Surrogate-model predictions

Compound & Method & Remark & Interface separation energy [J/m2] \\
\hline
sodalite-type Ca$_{4}$Al$_{6}$O$_{13}$ (100) with a cubic CoSi (100) overlayer & ML-estimated r2SCAN+rVV10 & this method failed a lab check: work of separation & 1.03 \\
P-3m1 Ti2O(0001) on P6/mmm HfB2(10-11) & ML-estimated r2SCAN+rVV10 & - & 4.56 \\